Predictions of a model fitted to DFT for possibly hypothetical materials (not first-principles results):

According to ML-r2SCAN meta-GGA, Mg in Ag at 900 K has a free energy of segregation to grain boundaries of -0.13 eV.
At the ML-r2SCAN meta-GGA level, Ca in Pt at 550 K shows a free energy of segregation to grain boundaries of -0.84 eV.
According to ML-r2SCAN meta-GGA, strontium in silver at 550 K has a free energy of segregation to grain boundaries of -0.92 eV.
According to ML-r2SCAN meta-GGA, vanadium in iridium at 700 K has a free energy of segregation to grain boundaries of -0.14 eV.
At the ML-r2SCAN meta-GGA level, rhenium in platinum at 600 K shows a free energy of segregation to grain boundaries of -0.01 eV.
At the ML-r2SCAN meta-GGA level, Tc in Cu at 450 K shows a free energy of segregation to grain boundaries of -0.30 eV.
According to ML-r2SCAN meta-GGA, boron in aluminum at 400 K has a free energy of segregation to grain boundaries of -0.88 eV.
According to ML-r2SCAN meta-GGA, calcium in cobalt at 650 K has a free energy of segregation to grain boundaries of -1.48 eV.